Estimated by a model fitted to DFT

estimated r2SCAN+rVV10 gives Cmc2$_1$ BaMgF$_4$(010) grown on Pnma SrSnO$_3$(001) a work of separation per unit area of 0.99 J m-2.

estimated r2SCAN+rVV10 predicts that P6$_3$/mmc WS$_2$(0001) grown on P6$_3$/mmc Zr$_2$N$_2$S(0001) has a work of separation per unit area of 0.33 J m-2.

estimated r2SCAN+rVV10 predicts that Fd-3m HfMo2(111) on Pnma LaCrO3(110) (remark: this method failed a lab check: work of separation) has a work of separation per unit area of 3.22 J m-2.

estimated r2SCAN+rVV10 predicts that Im$\bar{3}$m W(100) grown on Pnma BaCl$_2$(100) (remark: this method failed a lab check: work of separation) has a work of separation per unit area of 0.97 J m-2.

estimated r2SCAN+rVV10 predicts that Fd-3m YNi2(100) on P-6m2 WN(10-12) has a work of separation per unit area of 3.91 J m-2.

estimated r2SCAN+rVV10 gives Fm-3m Co2FeSi(110) on Pm-3m TbMg(110) a work of separation per unit area of 2.91 J m-2.

estimated r2SCAN+rVV10 gives P6$_3$/mmc Ho(10$\bar{1}$0) grown on Pnma ZrPtGe(001) a work of separation per unit area of 3.68 J m-2.

estimated r2SCAN+rVV10 predicts that P6/mmm SrPd$_5$(10$\bar{1}$0) grown on P6$_3$/mmc Ru(0001) has a work of separation per unit area of 3.66 J m-2.

estimated r2SCAN+rVV10 gives I4/mmm Ba$_2$ZnN$_2$(001) grown on Pa$\bar{3}$ MgSe$_2$(100) a work of separation per unit area of 0.72 J m-2.

estimated r2SCAN+rVV10 predicts that Im$\bar{3}$m W(111) grown on R$\bar{3}$m La$_2$GeI$_2$(0001) (remark: this method failed a lab check: work of separation) has a work of separation per unit area of 0.78 J m-2.

estimated r2SCAN+rVV10 gives P6/mmm NbB$_2$(11$\bar{2}$0) grown on Fm$\bar{3}$m La(111) a work of separation per unit area of 3.39 J m-2.

estimated r2SCAN+rVV10 predicts that Fm$\bar{3}$m Rh(111) grown on I$\bar{4}$3d Cu$_{15}$Si$_4$(100) has a work of separation per unit area of 3.93 J m-2.

estimated r2SCAN+rVV10 gives Pm$\bar{3}$n Nb$_3$Sn(111) grown on I4/mmm MoSi$_2$(110) a work of separation per unit area of 3.82 J m-2.

estimated r2SCAN+rVV10 gives Ibam Ti$_6$Ge$_5$(110) grown on P2$_1$/m HfSe$_3$(001) (remark: this method failed a lab check: work of separation) a work of separation per unit area of 1.95 J m-2.

estimated r2SCAN+rVV10 gives Pm$\bar{3}$m HoHg(100) grown on I4/mmm Sr$_4$As$_2$O(001) (remark: this method failed a lab check: work of separation) a work of separation per unit area of 1.25 J m-2.

estimated r2SCAN+rVV10 predicts that Pm$\bar{3}$m RbCaF$_3$(100) grown on Cmce Ba$_2$PdF$_6$(100) has a work of separation per unit area of 0.89 J m-2.

estimated r2SCAN+rVV10 predicts that Pm$\bar{3}$m TbHg(111) grown on Fd$\bar{3}$m Ge(111) (remark: this method failed a lab check: work of separation) has a work of separation per unit area of 2.3 J m-2.

estimated r2SCAN+rVV10 gives P2$_1$/m MoTe$_2$(001) grown on R$\bar{3}$ Y$_6$WO$_{12}$(11$\bar{2}$0) (remark: this method failed a lab check: work of separation) a work of separation per unit area of 0.51 J m-2.

estimated r2SCAN+rVV10 predicts that Cmcm Fe3Al2Si4(001) on P63/mmc Ti2AlC(0001) has a work of separation per unit area of 4.34 J m-2.

estimated r2SCAN+rVV10 predicts that Pm$\bar{3}$m TbMg(100) grown on P6$_3$mc BeO(10$\bar{1}$0) (remark: this method failed a lab check: work of separation) has a work of separation per unit area of 1.41 J m-2.

estimated r2SCAN+rVV10 predicts that P4$_2$/mnm MoO$_2$(100) grown on P4$_2$/mnm MgF$_2$(110) (remark: this method failed a lab check: work of separation) has a work of separation per unit area of 1.05 J m-2.

estimated r2SCAN+rVV10 gives Im$\bar{3}$m W(110) grown on P4/nmm BiOBr(001) (remark: this method failed a lab check: work of separation) a work of separation per unit area of 0.45 J m-2.

estimated r2SCAN+rVV10 predicts that P6$_3$/mmc Lu(0001) grown on P4mm PbTiO$_3$(100) (remark: this method failed a lab check: work of separation) has a work of separation per unit area of 2.97 J m-2.

estimated r2SCAN+rVV10 gives Fm-3m HfN(100) on F-43m BeS(110) (remark: this method failed a lab check: work of separation) a work of separation per unit area of 0.86 J m-2.

estimated r2SCAN+rVV10 gives the shcherbinaite-structured V$_2$O$_5$(001)–RuAl(110) interface (remark: this method failed a lab check: a work of adhesion's change between two substrates) an interface separation energy of 1.37 J m-2.

estimated r2SCAN+rVV10 predicts that Pbcn W$_2$C(010) grown on Cmcm DyCl$_3$(010) (remark: this method failed a lab check: work of separation) has a work of separation per unit area of 0.99 J m-2.

estimated r2SCAN+rVV10 gives Pm$\bar{3}$m TiRu(110) grown on Ia$\bar{3}$ Y$_2$O$_3$(110) (remark: this method failed a lab check: work of separation) a work of separation per unit area of 1.81 J m-2.

estimated r2SCAN+rVV10 gives Fm$\bar{3}$m Au(110) grown on I$\bar{4}$ ZnGa$_2$Te$_4$(001) (remark: this method failed a lab check: work of separation) a work of separation per unit area of 1.46 J m-2.

estimated r2SCAN+rVV10 predicts that I4/mmm TiGa$_3$(112) grown on P$\bar{4}$3m Cu$_3$TaTe$_4$(100) (remark: this method failed a lab check: work of separation) has a work of separation per unit area of 0.9 J m-2.

estimated r2SCAN+rVV10 gives R32 Ni$_3$Se$_2$(01$\bar{1}$2) grown on Pnma SrZrO$_3$(001) (remark: this method failed a lab check: work of separation) a work of separation per unit area of 0.91 J m-2.

estimated r2SCAN+rVV10 gives F$\bar{4}$3m TaRuSb(110) grown on Pnma GdAlO$_3$(001) a work of separation per unit area of 1.61 J m-2.

estimated r2SCAN+rVV10 predicts that P$\bar{6}$m2 LiPd(10$\bar{1}$1) grown on Cmcm ZrSi$_2$(010) has a work of separation per unit area of 3.5 J m-2.